Approximate values: calculated results with some random noise added.

For B on Si's site next to N on Si's site in diamond cubic Si (Fd-3m), we find the approximate DFT-r2SCAN lowest energy found relative to the nearest pair (charge 0, 4.52 Å apart) to be about 0.4 eV.
Density functional theory with approximate DFT-r2SCAN puts the lowest energy found relative to the nearest pair (charge -2, 4.54 Å apart) for the indium-indium pair (In_Hf–In_Hf) in m-HfO2 at -0.14 eV.
With approximate DFT-r2SCAN, the lowest energy found relative to the nearest pair (charge +3, 4.8 Å apart) for Zr on Sc's site next to a vacancy of O in cubic Sc2O3 (Ia-3) is about -0.2 eV.
The approximate DFT-r2SCAN value of the lowest energy found relative to the nearest pair (charge +1, 4.93 Å apart) for the nitrogen-vacancy pair (N_O–V_O) in rhombohedral perovskite LaAlO3 is 0.30 eV.
Note on Bi on Si's site next to In on Si's site in diamond cubic Si (Fd-3m): lowest energy found relative to the nearest pair (charge 0, 4.52 Å apart) with approximate DFT-r2SCAN is 0.4 eV.
The entry for Mg on Zr's site next to Sc on Zr's site in monoclinic ZrO2 (P21/c) records the approximate DFT-r2SCAN lowest energy found relative to the nearest pair (charge -3, 4.56 Å apart) as about -0.06 eV.
Q: What is the approximate DFT-r2SCAN lowest energy found relative to the nearest pair (charge 0, 4.05 Å apart) for the nitrogen-tantalum pair (N_O–Ta_Zr) in monoclinic ZrO2 (#14)? A: about 0.45 eV.
Density functional theory with approximate DFT-r2SCAN puts the lowest energy found relative to the nearest pair (charge +1, 3.56 Å apart) for the nitrogen-vacancy pair (N_O–V_O) in monoclinic HfO2 at 0.4 eV.
Property: lowest energy found relative to the nearest pair (charge 0, 4.77 Å apart); system: the magnesium-vacancy pair (Mg_Hf–V_O) in m-HfO2; approximate DFT-r2SCAN value: about 1.04 eV.
Here the lowest energy found relative to the nearest pair (charge -2, 4.93 Å apart) for the nitrogen-nitrogen pair (N_O–N_O) in ZrSiO4 (#141) is given by approximate DFT-r2SCAN as about -0.06 eV.
For the magnesium-oxygen pair (Mg_Al–O_N) in wurtzite AlN, we find the approximate DFT-r2SCAN lowest energy found relative to the nearest pair (charge 0, 3.64 Å apart) to be about 0.7 eV.
Evaluating the lowest energy found relative to the nearest pair (charge -2, 5.68 Å apart) for Ga on Ge's site next to Ga on Ge's site in diamond-cubic Ge (Fd-3m) with approximate DFT-r2SCAN gives -0.6 eV.
With approximate DFT-r2SCAN, the lowest energy found relative to the nearest pair (charge 0, 3.64 Å apart) for Ca on Al's site next to S on N's site in wurtzite AlN (P63mc) is -0.12 eV.
Result for the nitrogen-vacancy pair (N_O–V_O) in anatase TiO2 (#141) (remark: N_O–v_O(+1) is lower with its parts further apart; a level of N_O–v_O may be missing), approximate DFT-r2SCAN level, lowest energy found relative to the nearest pair (charge +1, 3.78 Å apart): 0.1 eV.
